Output of a DFT surrogate for known or invented materials (not simulated directly):

## Sr2As3O9I (I-4m2)
ML-DFT-r2SCAN results
m_e*: 0.4 m₀

## U2Cs2O7 (P21/c)
ML-DFT-r2SCAN results
m_e*: 9 m₀

## Cu3Se2O6F2 (C2/m)
ML-r2SCAN+rVV10 results
m_e*: 7 m₀

## C6H15F4BrS (P-1)
ML-r2SCAN+rVV10 results
m_e*: 5 m₀

## Ba3Pu2O5S2 (I4/mmm)
ML-DFT-r2SCAN results
m_e*: 13 m₀

## Ag2SrSeS (I4cm)
ML-r2SCAN+rVV10 results
m_e*: 0.25 m₀

## NpYRb2Te4 (P2/m)
ML-DFT-r2SCAN results
m_e*: 0.5 m₀

## TlMn2NaCs4F12 (I4/mmm)
ML-r2SCAN+U results
m_e*: 1.1 m₀